Estimates only: a machine-learned model predicted what each named method would give, and no value below is a calculation or measurement. Some random noise has been added.

Entry for the nearest-neighbour pair of the Ti interstitial and an interstitial S atom in Si (remark: all defects neutral): ML-predicted HSE06 pair binding energy = 1.0 eV.
We report the ML-predicted HSE06 binding energy (drop in energy from two distant neutral defects to one neutral pair) for a complex of the Ru interstitial and a single F atom replacing Ge at nearest-neighbour separation in germanium as about 2.5 eV.
Going by ML-predicted HSE06, the neutral complex binding energy for substitutional F and the Nb_i defect on neighbouring sites in Si should be 2.6 eV.
In the ML-predicted HSE06 description of the Mn_i defect added to a single AlV defect in Ge, the interstitial binding energy (relative to the existing neutral cluster and a distant neutral interstitial, positive if bound) is 2.7 eV.
